A fitted model's guesses (not calculations)

ML-r2SCAN+rVV10 run on a-ZnO-HfO2 (molar ratio 86:14) (remark: a learned potential made the glass) finished: formation energy E_f = -2.0 eV atom⁻¹
ML-r2SCAN+rVV10 run on amorphous Si82Al18 oxynitride with 38% N (remark: a learned potential made the glass) finished: formation energy E_f = -2.2 eV atom⁻¹
ML-r2SCAN+rVV10 run on a-SiO2–B2O3–P2O5 (65.8 mol% SiO2, 20.1 mol% B2O3, 14.1 mol% P2O5) (remark: a learned potential made the glass) finished: formation energy E_f = -2.7 eV atom⁻¹
ML-r²SCAN run on amorphous Ni64Ta36 (remark: a learned potential made the glass) finished: formation energy E_f = -0.1 eV atom⁻¹
ML-r2SCAN+rVV10 run on a-B18C66H6N10 (mass density 2.647 g cm⁻³) (remark: a learned potential made the glass) finished: formation energy E_f = 0.3 eV atom⁻¹
ML-r2SCAN+rVV10 run on a-Se40Ti60 (remark: a learned potential made the glass) finished: formation energy E_f = -0.9 eV atom⁻¹
ML-r2SCAN+rVV10 run on amorphous O65La35 oxynitride with 40% N (remark: a learned potential made the glass) finished: formation energy E_f = -2.8 eV atom⁻¹
ML-r2SCAN+rVV10 run on a-Si0.74Al0.26O0.88N0.66 (remark: a learned potential made the glass) finished: formation energy E_f = -2.1 eV atom⁻¹
ML-r2SCAN+rVV10 run on a-Ga2O3–La2O3–WO3 (44.5 mol% Ga2O3, 37.3 mol% La2O3, 18.2 mol% WO3) (remark: a learned potential made the glass) finished: formation energy E_f = -2.8 eV atom⁻¹
ML-r²SCAN run on amorphous Ni64Zr30P6 alloy (remark: a learned potential made the glass) finished: formation energy E_f = -0.4 eV atom⁻¹
ML-r2SCAN+rVV10 run on a-ZrO2-SiO2 (molar ratio 85:15) (remark: a learned potential made the glass) finished: formation energy E_f = -3.6 eV atom⁻¹
ML-r2SCAN+rVV10 run on a-B2O3–ZrO2–HfO2 (34.2 mol% B2O3, 34.9 mol% ZrO2, 30.9 mol% HfO2) (remark: a learned potential made the glass) finished: formation energy E_f = -3.1 eV atom⁻¹